Compound	Symmetry	System	Theory	Formation energy [eV]
CaYCu4Al2	P-6m2	neutral vacancy on the calcium sublattice (V_{Ca}), in the calcium-rich limit	ML-r²SCAN	2.43
Na2B2S7	C2/c	neutral S vacancy, S-rich	ML-r2SCAN+rVV10	0.62
Ni6RhIr	P-6m2	neutral vacancy on the rhodium sublattice (V_{Rh}), in the rhodium-rich limit	ML-r²SCAN	1.38
NaMg4Al	I4/mmm	neutral vacancy on the aluminum sublattice (V_{Al}), in the aluminum-rich limit	ML-r²SCAN	0.91
Lu2Zr2Se7	Fd-3m	neutral vacancy on the selenium sublattice (V_{Se}), in the selenium-rich limit	ML-r2SCAN+U	2.93
Sr3GaRuO6	C2/c	neutral vacancy on the oxygen sublattice (V_{O}), in the oxygen-rich limit	ML-r2SCAN+U	4.52
Zr3SnN	Cmcm	neutral vacancy on the nitrogen sublattice (V_{N}), in the nitrogen-rich limit	ML-r2SCANh	4.53
PdPtTe2	P42/m	neutral Te vacancy, Te-rich	ML-r²SCAN	2.92
Nb4GaBa2P	P-6m2	neutral vacancy on the phosphorus sublattice (V_{P}), in the phosphorus-rich limit	ML-r²SCAN	4.45
Zr3TaB4	Pm-3m	neutral vacancy on the boron sublattice (V_{B}), in the boron-rich limit	ML-r²SCAN	1.79
Sb8Se9	R-3m	neutral vacancy on the selenium sublattice (V_{Se}), in the selenium-rich limit	ML-r2SCAN+rVV10	1.59
BaSiP2	C2/c	neutral vacancy on the phosphorus sublattice (V_{P}), in the phosphorus-rich limit	ML-r²SCAN	2.22